# Learned estimates of DFT results for possibly hypothetical materials

compound  space group  system  theory  remark  result
(11-20)-oriented Bi3 S6 Y1 surface  R-3  from the bulk band edges  ML-HSE06 hybrid DFT  -  valence band maximum below the vacuum level 5.94 eV
O6 Pb2 Sn1 Ti1  R3  -  ML-PBEsol+U  -  ion-clamped dielectric constant 6.54
Co2 Ir1 Ni1  Cmcm  -  ML-r2SCAN meta-GGA  -  estimated energy gap 0.00 eV
V(110) [Im-3m]/NaTmS2(0001) [R-3m] interface  -  -  ML-r2SCAN+rVV10  this method failed a lab check  work per unit area to separate the interface into two free surfaces 0.48 J/m^2